Mg₂Rh₄Zn₂C in #139 | ML-r2SCAN | visible light transmission (VLT) through a 10 nm film 26.3 %
La₂RhAgZn in #11 | ML-r2SCAN | visible light transmission (VLT) through a 10 nm film 28.3 %
Zr5Ir3Au7 in Cm | ML-r2SCAN | visible light transmission (VLT) through a 10 nm film 21.1 %
Hf₂MnAlC in #123 | ML-r2SCAN | visible light transmission (VLT) through a 10 nm film 23.8 %
La2IrAgZn in P21/m | ML-r2SCAN | visible light transmission (VLT) through a 10 nm film 29.2 %
SrIrPtGe₂ in #129 | ML-r2SCAN | visible light transmission (VLT) through a 10 nm film 30.6 %
Sr₂MgAu₄Ca₃ in #115 | ML-r2SCAN | visible light transmission (VLT) through a 10 nm film 44.6 %
Mg₃Ag₂Bi₃ in #63 | ML-r2SCAN | visible light transmission (VLT) through a 10 nm film 17.5 %
Ag6Cu5S in Immm | ML-r2SCAN | visible light transmission (VLT) through a 10 nm film 32.1 %
Dy₈Zn₁₇Pd₅₁ in #148 | ML-r2SCAN | visible light transmission (VLT) through a 10 nm film 23.8 %
Ca₃Pd₄Sb₄ in #71 | ML-r2SCAN | visible light transmission (VLT) through a 10 nm film 40.8 %
SrCuRuB2 in I-4m2 | ML-r2SCAN | visible light transmission (VLT) through a 10 nm film 36.5 %
Ba₂Th₃₁Ga₅Os in #127 | ML-r2SCAN | visible light transmission (VLT) through a 10 nm film 16.1 %
TaMo₂Si₆ in #21 | ML-r2SCAN | visible light transmission (VLT) through a 10 nm film 16.2 %
YTi₂In₇Rh₂ in #164 | ML-r2SCAN | visible light transmission (VLT) through a 10 nm film 22.0 %
Ag₂TlTi₂ in #36 | ML-r2SCAN | visible light transmission (VLT) through a 10 nm film 20.6 %